Estimated by a model fitted to DFT

[ML-predicted HSE06] HfSiO4 (space group I41/amd, tetragonal), Mn–B defect pair (Mn(Si)–B(Si)): binding energy (positive if they attract) (B_Si(0) + Mn_Si(+1) → B_Si–Mn_Si(+1)) = 0.65 eV
[surrogate HSE06] α-Al2O3 (space group R-3c, rhombohedral), Zr–Mo defect pair (Zr(Al)–Mo(Al)): binding energy (positive if they attract) (Mo_Al(-1) + Zr_Al(-1) → Mo_Al–Zr_Al(-2)) = 1.57 eV
[ML-HSE06] beta-Ga2O3, F–Sc defect pair (F(i)–Sc(Ga)): binding energy (positive if they attract) (Sc_Ga(0) + F_i(0) → Sc_Ga–F_i(0)) = 0.46 eV
[ML-HSE06] diamond-cubic Ge (space group Fd-3m), Zn on Ge's site next to interstitial H: binding energy (positive if they attract) (Fermi level at the conduction band's bottom) = 0.5 eV
[ML-HSE06] cubic In2O3, Mn–H defect pair (Mn(i)–H(i)): binding energy (positive if they attract) (H_i(+1) + Mn_i(+2) → H_i–Mn_i(+3)) = -0.52 eV
[surrogate HSE06] α-GaN, N–C defect pair (N(i)–C(N)): binding energy (positive if they attract) (C_N(-1) + N_i(+1) → C_N–N_i(0)) = 1.38 eV
[ML-predicted HSE06] InGaZnO4 (space group P2/m, monoclinic), S–In defect pair (S(O)–In(Ga)), alloy in an ordered configuration: binding energy (positive if they attract) (In_Ga(0) + S_O(+4) → In_Ga–S_O(+4)) = 0.04 eV
[ML-estimated HSE06] Si-I, K–N defect pair (K(i)–N(Si)): binding energy (positive if they attract) (N_Si(-1) + K_i(+1) → N_Si–K_i(0)) = 1.21 eV
[estimated HSE06] monoclinic HfO2, Na–La defect pair (Na(Hf)–La(Hf)): binding energy (positive if they attract) (La_Hf(-1) + Na_Hf(-3) → La_Hf–Na_Hf(-4)) = -0.39 eV
[ML-estimated HSE06] 3C-SiC (space group F-43m), C on Si's site next to Sn on C's site: binding energy (positive if they attract) (between neutral defects) = 1.88 eV
[estimated HSE06] α-quartz GeO2 (space group P3121, trigonal), Ti–Hf defect pair (Ti(Ge)–Hf(Ge)): binding energy (positive if they attract) (between neutral defects) = 0.05 eV
[estimated HSE06] rutile SnO2 (space group P42/mnm, tetragonal), K–Al defect pair (K(Sn)–Al(Sn)): binding energy (positive if they attract) (Fermi level at the valence band's top) = 1.32 eV